Q: What does ML-r2SCAN+U give for Cd2CoTeO6 [Cmm2] (calculated at 300 K)?
A: The lattice thermal conductivity is 3.55 W/(m K).

Q: What does ML-r2SCAN give for Sc4In2Ga2IrPt7 [P6/mmm]?
A: The reflectance (dip in reflectance) is 44.4 %.

Task: estimate the ML-r2SCAN result for Sc13In2 [P-1].
Answer: states at Fermi level 0.93 per eV per atom

Q: What does ML-r2SCAN give for La2Rh3WSn4 [P-4m2]?
A: The least unscreened plasma energy over polarisations is 1.63 eV.

Q: What does ML-r2SCAN give for Y5IrZn4 [P4/mmm]?
A: The resistivity times mean free path is 14.3 ×10⁻¹⁶ Ω m².

Q: What does ML-r2SCAN+rVV10 give for Mg2FAuGa2 [I-42d]?
A: The volume is 16.4 Å³ per atom.

Task: estimate the ML-r2SCAN+rVV10 shifted to the HSE06 gap result for S26H22MnAs8O12 [P-1].
Answer: birefringence at 589 nm 0.189

Task: estimate the ML-r2SCAN result for SrGa4Ge3 [P4/mmm].
Answer: interband ε2 (2 eV) 26.4